Estimates for ideal, clean interfaces

Compound & Theory & Remark & Result \\
\hline
TiB$_{2}$(0001) [P6/mmm] grown on NbIr$_{3}$(100) [Pm$\bar{3}$m] & ML-estimated r2SCAN+rVV10 & - & work of interfacial separation 6.93 J/m^2 \\
NaNO$_{3}$(11$\bar{2}$0) [R$\bar{3}$c] grown on MoS$_{2}$(0001) [R3m] & ML-estimated r2SCAN+rVV10 & - & work of interfacial separation 0.21 J/m^2 \\
P-4m2 AlGaAs2(001) [zincblende (100)] on Fm-3m CaS(100) & ML-estimated r2SCAN+rVV10 & - & work of interfacial separation 0.77 J/m^2 \\
TaO$_{2}$(110) [P4$_{2}$/mnm] grown on C(110) [Fd$\bar{3}$m] & ML-estimated r2SCAN+rVV10 & this method failed a lab check: work of separation & work of interfacial separation 2.27 J/m^2 \\
YAg(111) [Pm$\bar{3}$m] grown on NiTe$_{2}$(0001) [P$\bar{3}$m1] & ML-estimated r2SCAN+rVV10 & - & work of interfacial separation 2.36 J/m^2 \\
CdCN$_{2}$(01$\bar{1}$2) [R$\bar{3}$m] grown on BiOF(001) [P4/nmm] & ML-estimated r2SCAN+rVV10 & - & work of interfacial separation 0.49 J/m^2 \\
Be(0001) on TiB(210) (FeB structure) & ML-estimated r2SCAN+rVV10 & this method has passed no lab check, and failed one on pairs that react & work of separation (WoS) 3.58 J/m^2 \\
P4/mmm FePt(001) on P6/mmm VB2(10-11) & ML-estimated r2SCAN+rVV10 & - & work of interfacial separation 5.01 J/m^2 \\
I4/mmm VNi3(112) on P212121 As2O5(110) & ML-estimated r2SCAN+rVV10 & this method failed a lab check: work of separation & work of interfacial separation 2.24 J/m^2 \\
rock salt-type NbC(001)/Au(001) interface & ML-estimated r2SCAN+rVV10 & this method has passed no lab check, and failed one on pairs that react & work of separation (WoS) 2.04 J/m^2 \\
P6/mmm ScB2(0001) on Fm-3m K2SiF6(111) & ML-estimated r2SCAN+rVV10 & this method failed a lab check: work of separation & work of interfacial separation 0.29 J/m^2 \\
Nb$_{3}$Al$_{2}$C(110) [P4$_{1}$32] grown on V$_{3}$Sn(110) [Pm$\bar{3}$n] & ML-estimated r2SCAN+rVV10 & - & work of interfacial separation 5.17 J/m^2 \\